Calculated results with some random noise added

* monoclinic hafnium oxide (space group P2_1/c), pair made of F at an interstitial site and substitutional Y on the Hf site: approximate HSE06 (remark: Y_Hf–F_i(0) can rearrange into a lower defect; the host may rearrange around Y_Hf–F_i(0); the host may rearrange around Y_Hf–F_i(-1); Y_Hf–F_i can rearrange into a lower defect) acceptor ionization energy (-/0) 0.58 eV